Neural-network predictions for materials that may not exist (not calculations):

CoCrSe4 (C2/m) by ML-HSE06 -> estimated bandgap energy 0.00 eV
Ca5 Pb1 Se6 (No. 164) by ML-HSE06+D3 -> estimated bandgap energy 2.85 eV
Mn4HS2I3 (P2221) by ML-HSE06 -> estimated bandgap energy 3.13 eV
I1 O8 Si2 Tb3 (No. 15) by ML-HSE06 (remark: 4f levels left out) -> estimated bandgap energy 5.05 eV
As2 Ba2 Sn1 (No. 71) by ML-HSE06 -> estimated bandgap energy 0.00 eV
Bi1 Ir1 La1 Ru1 S1 Te1 (No. 4) by ML-HSE06 -> estimated bandgap energy 0.00 eV
AgNiP2S6 (Cmmm) by ML-HSE06 -> estimated bandgap energy 0.46 eV
Al1 Co1 Ir2 Ru1 Sb2 Ti3 (No. 46) by ML-HSE06 -> estimated bandgap energy 1.00 eV
As1 Au3 S2 Se2 (No. 5) by ML-HSE06 -> estimated bandgap energy 1.13 eV
Ge1 La2 Ni1 O6 (No. 12) by ML-HSE06 -> estimated bandgap energy 4.72 eV
Nb2Hg2Ge2O11 (P21/m) by ML-HSE06 -> estimated bandgap energy 3.49 eV
Ti2Se3S3 (Pm) by ML-HSE06 -> estimated bandgap energy 0.50 eV
Tl2Hf2O5 (P-1) by ML-HSE06 -> estimated bandgap energy 2.86 eV
As1 Ga1 N2 S3 Y2 (No. 88) by ML-HSE06 -> estimated bandgap energy 2.17 eV
Pd3 Rb2 Se4 (No. 69) by ML-HSE06 -> estimated bandgap energy 1.66 eV
B6 F24 La1 Y1 (No. 148) by ML-HSE06 -> estimated bandgap energy 9.44 eV
Cu1 Mg31 Mo1 O72 V15 (No. 143) by ML-HSE06 -> estimated bandgap energy 2.00 eV
C17H13Ta3O2S (No. 2) by ML-HSE06 -> estimated bandgap energy 2.80 eV
Ba17 Cu1 Ni9 O27 (No. 8) by ML-PBE0 -> estimated bandgap energy 3.37 eV
Ag1 In1 Ni1 S3 (No. 10) by ML-HSE06 -> estimated bandgap energy 1.29 eV
C6 O24 Ti17 (No. 5) by ML-HSE06 -> estimated bandgap energy 1.08 eV
Al2 O18 Se6 Zn3 (No. 14) by ML-HSE06 -> estimated bandgap energy 5.52 eV
ordered K0.25Na0.75Cl (No. 65) by ML-G0W0 with spin-orbit coupling -> estimated bandgap energy 8.42 eV
Ba2 Ga9 Ge2 Nd5 O27 (No. 2) by ML-HSE06 (remark: 4f levels left out) -> estimated bandgap energy 4.97 eV